Learned estimates of DFT results for materials that may not exist (not calculations):

[ML-r2SCAN+rVV10] LaPr3B4O8F8 [P-1]: formation energy per atom = -3.57 eV atom⁻¹
[ML-DFT-r2SCAN] Li5C18Pd [P-6m2]: formation energy per atom = -0.11 eV atom⁻¹